Surrogate-model predictions for possibly hypothetical materials (not simulated directly).

When PtCuF6 (R-3) is calculated with ML-r2SCAN+U (remark: without LO-TO splitting), the highest zone-center phonon is 596 cm-1. When C2/m NbTe2(20-1) on Pnma GdGaO3(110) is calculated with ML-r2SCAN+rVV10 with HSE06 band edges (remark: this method failed a lab check; 4f levels left out), the electron barrier is 3.23 eV. When LaAgTe2 (I-42d) is calculated with ML-r2SCAN+rVV10, the mean linear thermal expansion at 300 K is 10.2 ppm/K. We ran ML-HSE06 + spin-orbit coupling on an In0.0625Al0.5625Ga0.375As/Ge0.75Si0.25 heterostructure grown on GaAs(001) (remark: this method failed a lab check) and found that its hole barrier from the first layer into the second is -0.69 eV. When the ordered RbI0.25Cl0.75 (100) surface (Pnma) is calculated with ML-r2SCAN, the surface energy is 0.17 J/m2. When Mo6WNb5 (Immm) is calculated with ML-r2SCAN, the bulk modulus is 238 GPa. When glassy Ge–As–Se–S (55 at.% Ge, 16 at.% As, 10 at.% Se and 19 at.% S) is calculated with ML-r2SCAN with HSE06's shift (remark: a learned potential made the glass; this method failed a lab check), the estimated Tauc gap is 0.56 eV. We ran ML-r2SCAN+rVV10 on Zn2CuGeTe5PbSe (P1) and found that its formation energy is -0.30 eV/atom. We ran ML-r2SCAN+rVV10 with HSE06 band edges on 1L-ZrS3 on a PtTe electrode (remark: this method failed a lab check) and found that its electron barrier is 0.26 eV. We ran ML-r2SCAN on CsBr2F (P4/mmm) and found that its electronic permittivity is 3.20. When a dilute Ag dopant in Bi (R-3m) is calculated with ML-r2SCAN+rVV10, the heat of solution from its element is 1.09 eV. When a TiRh3/InAs(100) Schottky junction is calculated with ML-r2SCAN, the interface energy is 0.56 J/m².